Estimates for ideal, clean interfaces

We ran ML-estimated r²SCAN+rVV10 on Cmcm CrB (021) on top of Pca21 ZrO2 (110) (remark: this method failed a lab check: work of separation) and found that its work of separation is 3 J/m². When P63/mmc Ti2AlC (0001) on top of I-4 ZnGa2Se4 (001) is calculated with ML-estimated r²SCAN+rVV10 (remark: this method failed a lab check: work of separation), the work of separation is 3.5 J/m².